Rough figures, taken from calculations and perturbed at random

m-HfO2, complex of substitutional Mg on the Hf sublattice and S at an O site | approximate HSE06 | ε(0/-2) referenced to the valence band edge 2.4 eV
4H-SiC [P63mc], 1NN complex of a single Ti atom replacing Si with the C interstitial | approximate HSE06 | 0/-1 level relative to the VBM 2.38 eV
wurtzite AlN, C in place of one N atom beside Be on the Al site | approximate HSE06 (remark: Be_Al–C_N(+4) may not be converged) | ε(+4/0) above the valence band maximum 1.24 eV
HfZrO4 [Pc], La_Hf-Sc_Hf complex, an ordered alloy | approximate HSE06 (remark: the host may rearrange around La_Hf–Sc_Hf(0)) | transition level above valence band (0/-2) 1.65 eV
diamond cubic Si [Fd-3m], Au substituting for Si next to N at a Si site | approximate HSE06 | 0/-1 charge-state transition energy above the VBM 1.32 eV
zircon-type ZrSiO4, nearest-neighbour pair of the La-on-Zr substitution and one La atom in place of a host Zr atom | approximate HSE06 | thermodynamic charge transition level (+2/0) from the valence band 0.13 eV